Compound; Space group; Method; Remark; top zone-centre optical mode [cm-1]
MnB2; P6/mmm; ML-DFT (r2SCAN); without LO-TO splitting; 944